Formula, Space group, System, Method, Remark, Result
Ba2Li2CuNi4O12, P-1, -, ML-r2SCAN, -, CBM effective mass 6.5 m₀
calcite-structured CaCO₃(101̄4) covered by Pb(001), -, -, ML-r2SCAN+rVV10 with HSE06 band edges, -, n-type SBH 3.50 eV
Ti3Co2Pd2As4, Pm, -, ML-HSE06, -, estimated energy gap 0.00 eV
(110) W₂BaO₆ surface, C2/m, -, ML-r2SCAN, -, ionization potential (IP) 4.38 eV
(001) Ti₂ZrC₂ surface, Immm, -, ML-r2SCAN+rVV10, -, electron work function 2.68 eV
Mn4Pt15Al, P4/mmm, -, ML-r2SCAN, -, estimated energy gap 0.00 eV
GaSb₀.₃₁₂₅As₀.₆₈₇₅–MgSe heterointerface on a (001) InP substrate, -, -, ML-HSE06 with spin–orbit coupling, this method failed a lab check, band offset CBM(MgSe) − CBM(GaAs₀.₆₈₇₅Sb₀.₃₁₂₅) 0.65 eV
Sn₂Pt₉Rh, P4/mmm, -, ML-r2SCAN, -, formation energy per atom -0.23 eV/atom
Ba3GeTe4, Pmn21, "neutral Ge vacancy, Ge-rich", ML-r2SCAN+rVV10, -, ΔEf 1.47 eV
amorphous Sn39Se32Zn29 oxide, -, -, ML-r2SCAN+rVV10, a learned potential made the glass, density ρ 5.52 g/cm³
sodium monophosphide (NaP), P2₁2₁2₁, Ge-for-P substitution (Ge_P), ML-r2SCAN with HSE06 band edges, further charges may be stable, donor level (+1/0) above Ev 0.16 eV
Ru₂P/AlN(101̄0) stack, -, -, ML-r2SCAN with HSE06 band edges, this method failed a lab check, n-type SBH 2.54 eV
carbon (C), P6₃/mmc, dilute substitutional N atom (N_C), ML-r2SCAN+rVV10, -, dissolution energy from the elemental solute 1.02 eV
BiSn₂S, P3̄m1, "neutral S vacancy defect (Vac_S), in the sulfur-rich limit", ML-r2SCAN+rVV10, -, ΔEf 2.01 eV
Ce₅As₄Se, Immm, -, ML-r2SCAN, -, bulk elastic modulus 66 GPa
ZrLi₈Se₆, R3̄, -, ML-r2SCAN, -, hole effective mass mp* 0.81 m₀
double perovskite strontium yttrium tantalate, -, W-for-Ta substitution (W_Ta), ML-HSE06, further charges may be stable, acceptor level (0/-1) above Ev 4.52 eV
(120) PdIn₄V₃F₁₂ surface, Pnnm, -, ML-r2SCAN+U, -, ionization potential (IP) 4.33 eV
V₂AlC(0001) on a Mg₂Ge(111) substrate, -, -, ML-r2SCAN+rVV10 with HSE06 band edges, this method failed a lab check, n-type SBH -0.16 eV
(112) ordered BeSe₀.₅S₀.₅ surface, P4̄m2, -, ML-RPBE, -, O adsorption energy (RPBE) 1.22 eV
CsYUO₁₀P₂, P2₁, -, ML-r2SCAN, -, static dielectric constant ε0 8.2
Ca2MnNi3Ge4, P-4m2, -, ML-r2SCAN, -, modulus of rigidity (G) 44.6 GPa
amorphous Ta68P19Al13 oxide, -, -, ML-r2SCAN+rVV10, a learned potential made the glass, Young's modulus E 80 GPa
Ga₀.₈₇₅In₀.₁₂₅As–In₀.₅₆₂₅Al₀.₃₁₂₅Ga₀.₁₂₅P heterointerface on a (001) GaP substrate, -, -, ML-HSE06 with spin–orbit coupling, this method failed a lab check, band offset CBM(In₀.₅₆₂₅Al₀.₃₁₂₅Ga₀.₁₂₅P) − CBM(In₀.₁₂₅Ga₀.₈₇₅As) -0.03 eV
Pm-3m AuZn(100) on R-3m B6O(01-12), -, -, ML-r2SCAN+rVV10, this method failed a lab check, W_sep 2.80 J/m^2
Sc3CoC4 on 4H-SiC(000-1), -, -, ML-r2SCAN with HSE06 band edges, this method failed a lab check, n-type SBH 1.09 eV
Mo₃VGdMgO₁₄, P2₁, -, ML-HSE06, -, estimated energy gap 4.58 eV
amorphous Ga₄₀As₃₂Se₂₈, -, -, ML-r2SCAN with HSE06's shift, a learned potential made the glass; this method failed a lab check, estimated optical gap E_opt from Tauc extrapolation 1.26 eV
amorphous 58.2TiO₂-27Nb₂O₅-14.9Bi₂O₃ (mol%), -, -, ML-r2SCAN+rVV10, a learned potential made the glass, density ρ 5.32 g/cm³
(201̄) ZnKAsTe₃ surface, P2₁/m, from the bulk band edges, ML-HSE06, -, ionization potential (IP) 4.51 eV
Ba2MgAs2, Ibam, -, ML-r2SCAN+rVV10, -, CBM effective mass 0.45 m₀
SnO_x-inserted amorphous SiO₂/HfO₂, -, -, ML-r2SCAN, a learned potential made the glass; this method failed a lab check; the HfO2 is largely crystalline, ΔVt -0.016 V